Estimates, from a fitted model

compound | ML-estimated incompressibility [gigapascals]
CaNi$_{3}$Ti$_{4}$O$_{12}$ | 206
Cu$_{0.1}$Zr$_{0.9}$ | 91
Li$_{2.53}$As$_{0.4}$Se$_{0.47}$ | 31.3
LaIr$_{4}$P$_{12}$ (Im$\bar{3}$) | 181
ZrIr0.48N0.48 (Fm-3m) | 217
NbAlNi | 180
Ca6MgTl2RuO12 | 126
Sr$_{2}$BeCu$_{2}$(BiO$_{4}$)$_{2}$ | 72
Y0.1Tm0.9NiSn | 99
HoP$_{12}$Rh$_{4}$ | 167
BaGa$_{2}$Si$_{2}$ (Pnma) | 59
B7Sb2H9N2 | 13.6
Mg$_{2}$GeS$_{4}$ | 56
SrTaH2O5 | 70
Ti$_{0.24}$V$_{0.76}$ | 144
RbTe$_{0.06}$W$_{0.94}$MoH$_{3}$O$_{8}$ | 26.1
V$_{6}$Fe$_{7}$ | 170
Al$_{2}$BeSe$_{4}$ | 56
CaGa$_{2}$(As$_{2}$O$_{7}$)$_{2}$ | 83
CuPd5Ir6 | 255
TaVCr$_{2}$O$_{8}$ | 127
Al$_{2}$CoO$_{2}$Cu$_{2}$S$_{2}$ | 98
K(FeW$_{3}$)$_{4}$ | 245
Ca$_{2}$FePO$_{6}$ | 146